We used a machine-learned model to estimate what the named method would give for every value below; these are not calculations or measurements. Some random noise has been added.

For a single B atom replacing Ge and Cu occupying one Ge site side by side in Ge, we find the ML-estimated HSE06 binding energy (separated minus paired, all defects neutral) to be 0.2 eV.
For the nearest-neighbour configuration of the Ba_Si substitutional defect and Cr occupying one Si site in SiGe, ordered as zinc blende (the real alloy is random), we find the ML-estimated HSE06 pair dissociation energy (energy needed to split the neutral pair into isolated neutral defects) to be about 0.9 eV.
According to ML-estimated HSE06, the defect-pair binding energy for substitutional Ba on the Ca site with an interstitial H atom as its nearest neighbour in fluorite CaF2 (remark: all defects neutral) equals about 1.32 eV.
For a single Ni interstitial at the interface that Si(110) forms with BaGe6 (remark: an idealized interface), ML-estimated r2SCAN gives the interface segregation energy (referenced to the dopant inside the semiconductor, negative if the best interface site attracts it) as about -0.7 eV.
The ML-estimated HSE06 pair stabilization energy (energy saved by combining two neutral defects into a neutral complex) for one H atom in an interstitial position as a nearest neighbour of Cu at a site normally held by Ga in zinc-blende GaP is 2.7 eV.
The dopant segregation energy that ML-estimated r2SCAN assigns to a single O interstitial at the junction of ZrSi2 and Ge(111) (remark: an idealized interface) is -1.5 eV.
